Machine-learning estimates, not calculations

compound, method, remark, result
NiSi(111)–Al(001) interface, surrogate r2SCAN+rVV10, "this method has passed no lab check, and failed one on pairs that react", work of separation (WoS) 2.73 J/m2
Y₂C(101̄4) [R3̄m] grown on PtTe₂(0001) [P3̄m1], surrogate r2SCAN+rVV10, -, work of interfacial separation 1.66 J/m2
Pm-3m LaPb3(111) on P-3m1 TiTe2(0001), surrogate r2SCAN+rVV10, -, work of interfacial separation 0.63 J/m2
Hf₅Ge₃(101̄0) [P6₃/mcm] grown on Bi₂SiO₅(100) [Cmc2₁], surrogate r2SCAN+rVV10, this method failed a lab check: work of separation, work of interfacial separation 4.1 J/m2
P63/mmc Ti2InN(0001) on I41/amd YSi2(103), surrogate r2SCAN+rVV10, -, work of interfacial separation 3.53 J/m2
TiSi₂(001) [Cmcm] grown on AcH₂(110) [Fm3̄m], surrogate r2SCAN+rVV10, -, work of interfacial separation 1.26 J/m2
Pm-3m RuAl(110) on I-42d CuGaS2(110), surrogate r2SCAN+rVV10, this method failed a lab check: work of separation, work of interfacial separation 2.16 J/m2
I-42d ZnSnP2(110) on F-43m CdS(110), surrogate r2SCAN+rVV10, -, work of interfacial separation 1.42 J/m2
Sr₂Nb₅O₉(001) [P4/mmm] grown on MoP(101̄1) [P6̄m2], surrogate r2SCAN+rVV10, -, work of interfacial separation 2.08 J/m2
P-3m1 CaCd2P2(0001) on I4/mmm Rb2HgO2(101), surrogate r2SCAN+rVV10, -, work of interfacial separation 0.71 J/m2
NbSe₂(0001) [P6₃/mmc] grown on InN(0001)A [P6₃mc], surrogate r2SCAN+rVV10, this method failed a lab check: work of separation, work of interfacial separation 1.29 J/m2
TaB₂(0001) [P6/mmm] grown on YIr₂(111) [Fd3̄m], surrogate r2SCAN+rVV10, -, work of interfacial separation 4.78 J/m2
MgBe₂N₂(0001) [P3̄m1] grown on CdP₂(110) [Pna2₁], surrogate r2SCAN+rVV10, -, work of interfacial separation 0.55 J/m2
Hf₂S(101̄0) [P6₃/mmc] grown on W₂C(101) [Pbcn], surrogate r2SCAN+rVV10, -, work of interfacial separation 3.85 J/m2
graphite-structured C(0001)–Al₃Sc(111) interface, surrogate r2SCAN+rVV10, this method failed its lab check, work of separation (WoS) 0.29 J/m2
P63/mcm Zr5Al3C(0001) on Pm-3m FeNi3(111), surrogate r2SCAN+rVV10, -, work of interfacial separation 3.84 J/m2
RhTe(101̄1) [P6₃/mmc] grown on Ru₅Si₃(110) [Pbam], surrogate r2SCAN+rVV10, -, work of interfacial separation 2.8 J/m2
La(0001) [P6₃/mmc] grown on AlAsO₄(0001) [P3₁21], surrogate r2SCAN+rVV10, this method failed a lab check: work of separation, work of interfacial separation 3.05 J/m2
K(100) [Im3̄m] grown on SrCuAs(101̄0) [P6₃/mmc], surrogate r2SCAN+rVV10, this method failed a lab check: work of separation, work of interfacial separation 0.52 J/m2
Ni₃Ge(100) [Pm3̄m] grown on ZrO₂(100) [P4₂/nmc], surrogate r2SCAN+rVV10, this method failed a lab check: work of separation, work of interfacial separation 1.91 J/m2
MnF₂(100) [P4₂/mnm] grown on Ba₂OTe(001) [P4/nmm], surrogate r2SCAN+rVV10, -, work of interfacial separation 0.55 J/m2
Fm-3m LaMg3(111) on C2/m TaAs2(10-1), surrogate r2SCAN+rVV10, -, work of interfacial separation 2.54 J/m2
LaRh₂(111) [Fd3̄m] grown on Pd(100) [Fm3̄m], surrogate r2SCAN+rVV10, -, work of interfacial separation 3.48 J/m2
Rh(110) [Fm3̄m] grown on MoP(101̄1) [P6̄m2], surrogate r2SCAN+rVV10, -, work of interfacial separation 4.37 J/m2
NaF(100) [Fm3̄m] grown on Ca₄Sb₂O(001) [I4/mmm], surrogate r2SCAN+rVV10, -, work of interfacial separation 0.56 J/m2
Mo(110) [Im3̄m] grown on W₂C(111) [Pbcn], surrogate r2SCAN+rVV10, -, work of interfacial separation 5.05 J/m2
Pt(111) [Fm3̄m] grown on InP(111)B [F4̄3m], surrogate r2SCAN+rVV10, this method failed a lab check: work of separation, work of interfacial separation 2.93 J/m2
Sc₅Si₃(101̄0) [P6₃/mcm] grown on P(010) [Cmce], surrogate r2SCAN+rVV10, this method failed a lab check: work of separation, work of interfacial separation 2.1 J/m2
TiAlN₂(001) [P4/mmm] [rock salt (100)] grown on LaBr₃(101̄0) [P6₃/m], surrogate r2SCAN+rVV10, this method failed a lab check: work of separation, work of interfacial separation 0.68 J/m2
BaMoO₃(100) [Pm3̄m] grown on CrB₄(100) [Pnnm], surrogate r2SCAN+rVV10, -, work of interfacial separation 3.78 J/m2
Ti₃O(101̄0) [P3̄1c] grown on BaTe₃(100) [P4̄2₁m], surrogate r2SCAN+rVV10, this method failed a lab check: work of separation, work of interfacial separation 2.77 J/m2
Ag(100) [Fm3̄m] grown on RbErS₂(0001) [R3̄m], surrogate r2SCAN+rVV10, this method failed a lab check: work of separation, work of interfacial separation 0.29 J/m2